Values estimated by a neural network for materials that may not exist (not calculations):

Formula, Symmetry, Theory, Predicted energy gap [eV]
Ti2MoMn, P4/mmm, ML-r²SCAN+rVV10, 0.00
Sc2GaP2Se, Fddd, ML-r²SCAN+rVV10, 0.00